SrYMgRuO₆ (space group No. 7)
functional: ML-r2SCAN and HSE06
optical dielectric constant: 4.8